Surrogate-model predictions

Q: What does ML-predicted r2SCAN+rVV10 give for the PtF4(010) (Fdd2)/Li2O(111) (Fm-3m) interface?
A: The work of separation is 1.2 J/m².

Task: estimate the ML-predicted r2SCAN+rVV10 result for P212121 GeF2(011) on R-3m TlBiTe2(10-14).
Answer: work of separation 0.3 J/m²

Task: estimate the ML-predicted r2SCAN+rVV10 result for the Co2MnSn(100) (Fm-3m)/ZrGe2(010) (Cmcm) interface.
Answer: work of separation 3.8 J/m²

Q: What does ML-predicted r2SCAN+rVV10 give for the BaSnO3(110) (Pm-3m)/LiAlGe(110) (F-43m) interface?
A: The work of separation is 2.1 J/m².

Q: What does ML-predicted r2SCAN+rVV10 give for the Sc5Si3(0001) (P6_3/mcm)/SrZn2P2(0001) (P-3m1) interface (remark: this method failed a lab check: work of separation)?
A: The work of separation is 2 J/m².

Task: estimate the ML-predicted r2SCAN+rVV10 result for the Nb3Te(111) (Pm-3n)/NbIr3(100) (Pm-3m) interface.
Answer: work of separation 4.9 J/m²

Q: What does ML-predicted r2SCAN+rVV10 give for the Ti2O(01-11) (P-3m1)/Sr2B2O5(001) (P2_1/c) interface (remark: this method failed a lab check: work of separation)?
A: The work of separation is 1.2 J/m².

Q: What does ML-predicted r2SCAN+rVV10 give for the PdHg(111) (P4/mmm)/CaBr2(010) (Pnnm) interface (remark: this method failed a lab check: work of separation)?
A: The work of separation is 0.5 J/m².

Q: What does ML-predicted r2SCAN+rVV10 give for Pnma Ir3Si4(100) on Fm-3m NaCl(110) (remark: this method failed a lab check: work of separation)?
A: The work of separation is 0.5 J/m².

Q: What does ML-predicted r2SCAN+rVV10 give for P-6m2 MoP(10-11) on P42/mmc PtS(110) (remark: this method failed a lab check: work of separation)?
A: The work of separation is 2.3 J/m².

Task: estimate the ML-predicted r2SCAN+rVV10 result for the TiC(100) (Fm-3m)/CoPt(001) (P4/mmm) interface.
Answer: work of separation 3.6 J/m²

Q: What does ML-predicted r2SCAN+rVV10 give for the HfTe2(0001) (P-3m1)/NbRh3(111) (Pm-3m) interface?
A: The work of separation is 1.5 J/m².

Task: estimate the ML-predicted r2SCAN+rVV10 result for the TiS2(0001) (P-3m1)/PbS(100) (Fm-3m) interface.
Answer: work of separation 0.5 J/m²

Task: estimate the ML-predicted r2SCAN+rVV10 result for the ZrRh3(110) (Pm-3m)/BaGeO3(001) (P2_12_12_1) interface (remark: this method failed a lab check: work of separation).
Answer: work of separation 1.6 J/m²

Q: What does ML-predicted r2SCAN+rVV10 give for a film of Cu(111) on RhSi(110) (FeSi structure) (remark: this method has passed no lab check, and failed one on pairs that react)?
A: The work of separation is 3.1 J/m².

Q: What does ML-predicted r2SCAN+rVV10 give for the SrP(10-10) (P-62m)/CaI2(0001) (P-3m1) interface?
A: The work of separation is 0.3 J/m².

Task: estimate the ML-predicted r2SCAN+rVV10 result for the Fe4N(100) (Pm-3m)/Ir(111) (Fm-3m) interface.
Answer: work of separation 5.8 J/m²

Task: estimate the ML-predicted r2SCAN+rVV10 result for Imma SiB3(100) on F-43m InAs(110).
Answer: work of separation 2.2 J/m²

Task: estimate the ML-predicted r2SCAN+rVV10 result for P-6m2 WC(10-11) on Pm-3m TmIn3(110).
Answer: work of separation 2.7 J/m²

Q: What does ML-predicted r2SCAN+rVV10 give for the Fe3Al2Si4(010) (Cmcm)/Cs2O(0001) (R-3m) interface (remark: this method failed a lab check: work of separation)?
A: The work of separation is 0.6 J/m².

Task: estimate the ML-predicted r2SCAN+rVV10 result for a film of In(101) on V2O5(001) (shcherbinaite structure) (remark: this method failed a lab check: a work of adhesion's change between two substrates).
Answer: work of separation 0.8 J/m²

Q: What does ML-predicted r2SCAN+rVV10 give for the CoGe(100) (C2/m)/ZrO2(110) (Pca2_1) interface (remark: this method failed a lab check: work of separation)?
A: The work of separation is 1.8 J/m².

Task: estimate the ML-predicted r2SCAN+rVV10 result for the Mo3Ga(110) (Pm-3n)/Cu3Sn(100) (Pmmn) interface.
Answer: work of separation 3.7 J/m²

Task: estimate the ML-predicted r2SCAN+rVV10 result for Pm-3m Ca3BiN(110) on R-3c IrF3(10-14).
Answer: work of separation 3.2 J/m²

Task: estimate the ML-predicted r2SCAN+rVV10 result for the SrZnO2(100) (Pnma)/CdCl2(0001) (R-3m) interface.
Answer: work of separation 0.2 J/m²

Task: estimate the ML-predicted r2SCAN+rVV10 result for Pnma GaO2H(100) on P42/mnm MgSb2O6(001).
Answer: work of separation 1 J/m²

Task: estimate the ML-predicted r2SCAN+rVV10 result for Pnma IrSi(010) on Fd-3m ZrMo2(111).
Answer: work of separation 4.9 J/m²

Q: What does ML-predicted r2SCAN+rVV10 give for the BaAg2(011) (Imma)/Pt2B(0001) (P6_3/mmc) interface?
A: The work of separation is 2.4 J/m².

Task: estimate the ML-predicted r2SCAN+rVV10 result for the W5Si3(110) (I4/mcm)/Ni3B(010) (Pnma) interface.
Answer: work of separation 5.6 J/m²

Q: What does ML-predicted r2SCAN+rVV10 give for the ZrRu(110) (Pm-3m)/HfC(100) (Fm-3m) interface?
A: The work of separation is 3 J/m².

Task: estimate the ML-predicted r2SCAN+rVV10 result for the V2C(010) (Pbcn)/Al2TiO5(010) (Cmcm) interface (remark: this method failed a lab check: work of separation).
Answer: work of separation 2.1 J/m²

Task: estimate the ML-predicted r2SCAN+rVV10 result for the ThGe(100) (Fm-3m)/FeB(110) (Pnma) interface.
Answer: work of separation 2.7 J/m²